Values estimated by a neural network for known or invented materials.

CdPbS$_2$ in #166, Cd$_{i}$ center by ML-HSE06 (remark: further charges may be stable) => transition level above valence band (+1/0) 1.21 eV